Machine-learning estimates for possibly hypothetical materials.

Crystal & Space group & System & Method & Remark & Result \\
\hline
C solute in Ni at 900 K & - & - & ML-r²SCAN & - & free energy of segregation to grain boundaries -0.79 eV \\
amorphous Al82B10N8 (ρ = 2.525 g/cm³) & - & - & ML-r2SCAN+rVV10 & a learned potential made the glass & formation energy 0.03 eV/atom \\
Mg57Hf37Ag6 glass & - & - & ML-r2SCAN+rVV10 & a learned potential made the glass & Young's modulus 63 GPa \\
BaSrMg5Sn7P14 & P-6m2, #187 & substitutional Se impurity at the P site (Se_P) & ML-HSE06 & further charges may be stable & transition level above valence band (+1/0) 1.25 eV \\
Ti6CuPd & I4/mmm, #139 & - & ML-r²SCAN & - & plasma frequency 2.71 eV \\
ZrRhCuIn & F-43m & - & ML-r²SCAN & - & bulk modulus 154 GPa \\
YGeTe3 & P-31c, #163 & native Ge interstitial (Ge_i), in the growth that favours it most & ML-r2SCAN with HSE06 band edges & further charges may be stable & formation energy with Fermi level in mid gap 0.83 eV \\
amorphous S50As18Ga17Se15 & - & - & ML-r²SCAN & a learned potential made the glass & static dielectric constant 10.4 \\
Pm-3m KZnF3(100) on Ibam Ba2ZnSb2(110) & - & - & ML-r2SCAN+rVV10 with HSE06 band edges & - & valence offset (film less substrate) -5.14 eV \\
Ag2SnGe2P4C2 & P-3m1, #164 & - & ML-r²SCAN & - & plasma frequency 1.58 eV \\
PbZn2O4 & Imma & - & ML-r²SCAN & - & hole mass 1.82 m_e \\
amorphous Ti0.8Ba0.2O1.1N0.47 on an InP substrate & - & - & ML-r2SCAN with hybrid band edges & a learned potential made the glass; this method failed a lab check & electron barrier 1.32 eV \\